Compound & Method & Remark & Schottky barrier Φ$_n$ [eV] \\
\hline
Fe2P-type Pd$_2$Si(10$\bar{1}$0)/monoclinic ScAl$_3$N$_4$(010) [wurtzite (11-20)] contact & ML-r2SCAN+rVV10 with HSE06 band edges & this method failed a lab check & 2.5 \\
monoclinic Ni$_3$Sn$_4$(100)/cubic AlP(111)A contact & ML-r2SCAN+rVV10 with HSE06 band edges & this method failed a lab check & 0.9 \\
B1 TbTe(100)/trigonal Rb$_2$PtC$_2$(11$\bar{2}$0) contact & ML-r2SCAN+rVV10 with HSE06 band edges & this method failed a lab check; 4f levels left out & 0.4 \\
hexagonal Co(0001)/rhombohedral NaTmS$_2$(0001) contact & ML-r2SCAN+rVV10 with HSE06 band edges & this method failed a lab check; 4f levels left out & 2.7 \\
hexagonal NiAs(10$\bar{1}$1)/hexagonal ZnS(0001)A [4H polytype] contact & ML-r2SCAN+rVV10 with HSE06 band edges & this method failed a lab check & 1.8 \\
body-centered cubic Li(110)/t-ZrO$_2$(001) contact, fit 4 & ML-r2SCAN+rVV10 with HSE06 band edges & this method failed a lab check & 0.7 \\
cubic ScS(100)/orthorhombic MgB$_4$(100) contact & ML-r2SCAN+rVV10 with HSE06 band edges & this method failed a lab check & 0.9 \\
cubic YMg(100)/GaSe(0001) [P6$_3$/mmc] contact & ML-r2SCAN+rVV10 with HSE06 band edges & this method failed a lab check & 1.4 \\